CuMn3Sc3CeTe2Se6 [P1, triclinic] was studied in ML-DFT (r2SCAN), where its shear modulus equals 27 GPa. Y5Se4 [I4/m, tetragonal] was studied in ML-hybrid DFT (HSE06), where its estimated band gap equals 0.0 eV. Within ML-DFT (r2SCAN), a-Si19.3B8.8P5.8O66.2 (remark: a learned potential made the glass) is found to have a static dielectric constant of 3.9. The (143) surface of Na2CoS2 [Ibam] was studied in ML-r²SCAN+rVV10, where its ionization potential equals 4.0 eV. Within ML-r²SCAN+U+rVV10, CoSO3·H2O [P21/c] is found to have a shear modulus of 24 GPa. a-Zr17.2Te9.4Nb5.8O67.6 was studied in ML-DFT (r2SCAN) (remark: a learned potential made the glass), where its static dielectric constant equals 21. Within ML-DFT (r2SCAN), MnUSe3 [Pnma] is found to have a plasma frequency of 0.6 eV. Al3In6Sb4S8 [P-3m1] was studied in ML-r²SCAN+D4, where its shear modulus equals 15 GPa.